Surrogate-model predictions

Calculations on Ca on W's site next to Si on W's site in 2H-WSe2 [P63/mmc] with ML-HSE06 yield an E_bind for Fermi level at the valence band maximum (energy released on pairing) of 1.03 eV.
Calculations on Mg on Ga's site next to Zr on Ga's site in zinc-blende GaAs [F-43m] with ML-estimated HSE06 yield an E_bind for (Mg_Ga-Zr_Ga)× formed from Mg_Ga′ + Zr_Ga• (energy released on pairing) of 0.3 eV.